Estimates, from a fitted model

# ML-estimated fundamental band gap [electron-volts]
K0.5TmTl0.5Se2 is 1.9
PS2Tl is 2.4
Ta2MnPb3O9 is 2.7
Ti0.64Sn0.36O2 is 3.3
AgAlSe4Zn2 is 2.4
K4Se14Zr3 is 1.9
Lu0.16Nd0.84VO4 (I4_1/amd) is 3.6
Ni0.75Cu0.25MoO4 is 2.1
Ag2CdSnTe4 is 0.70
In0.9Na4.1O6Te is 3.7
CuAl0.34Ga0.66Te2 is 1.5
Cs3Zn8InSe6Cl10 is 3.3
Rb2ZnBi1.92Ta0.08Se5 is 1.3
Zn2Te3O7.52F0.48 is 3.9
Eu2CoGe2S6O is 2.0
CsAuCl4 (cesium tetrachloroaurate) is 2.4